# A fitted model's guesses for known or invented materials (not calculations)

According to ML-DFT (r2SCAN), trigonal TmMgScCS$_{2}$ in P3m1 has a static permittivity of 33.